Machine-learning estimates, not calculations

1. Fm-3m Pd(100) on I4/m Ba2CaWO6(110): surrogate r2SCAN+rVV10 (remark: this method failed a lab check: work of separation) work of separation per unit area 1.33 J/m^2
2. cubic GaN(100) on Cu$_{3}$VS$_{4}$(110): surrogate r2SCAN+rVV10 work of separation per unit area 1.38 J/m^2
3. B-ended Mo$_{2}$B(001) with a Zr(0001) overlayer: surrogate r2SCAN+rVV10 (remark: this method has passed no lab check, and failed one on pairs that react) interface separation energy 4.65 J/m^2
4. Pm-3m TiIr3(111) on P-3m1 PdTe2(0001): surrogate r2SCAN+rVV10 work of separation per unit area 2.36 J/m^2